rhombohedral Na7TlCl8 (No. 166) / ML-r2SCAN+rVV10 / valence-band hole effective mass within the ab plane 2.09 m_0
Cs2Fe2OS2F2 (I4/mmm) / ML-r2SCAN and HSE06 / intensity of the strongest infrared line 1782 km/mol
rhombohedral Hf7SiO2F22 (No. 160) / ML-r2SCAN+U and HSE06 / birefringence δ 0.040
Y3Ir2Sn3 (P-62m) / ML-DFT-r2SCAN / lowest bare plasma energy over all polarisations 3.35 eV
rhombohedral NaVF6 (No. 148) / ML-DFT-r2SCAN / F_vib including zero-point energy at 600 K -91 meV atom⁻¹
rhombohedral BaSrNiGe (No. 160) / ML-r2SCAN+rVV10 / elastic stiffness C12 23 GPa
Fm-3m Cu(111) on Pnnm FeAs2(010) / ML-r2SCAN+rVV10 with HSE06 band edges (remark: this method failed a lab check) / Schottky barrier Φp 0.94 eV
orthorhombic Sc6TlAg9Pd3F36 (No. 41) / ML-DFT-r2SCAN / estimated smallest valence-to-conduction band separation at the same k-point 1.24 eV
tetragonal Fr2Rb4Bi3S6 (No. 83) / ML-r2SCAN+rVV10 / energy separation to the next conduction band 0.12 eV
CrVInO5 (C2/c) / ML-DFT-HSE06 / maximum on-site magnetic moment 2.53 μB
monoclinic ZnAl2GeN4 (No. 7) / ML-DFT-r2SCAN / Fröhlich α (holes) 1.52
Na4NiGe9N14 (Pmm2) / ML-DFT-r2SCAN / maximum on-site magnetic moment 1.68 μB
monoclinic Zr3PbSnC2 (No. 10) / ML-DFT-r2SCAN / ρ0λ along the best axis 13.7 ×10⁻¹⁶ Ω m²
trigonal Sc3Pd4In2 (No. 164) / ML-DFT-r2SCAN / reflectivity for light of wavelength 633 nm 49.6 %
CdAu2F8 (C2/m), (001) surface / ML-r2SCAN+rVV10 / directionally averaged tensile surface stress -0.22 N/m
orthorhombic BaPdPt (No. 74) / ML-DFT-r2SCAN / reflectivity for light of wavelength 550 nm 53.9 %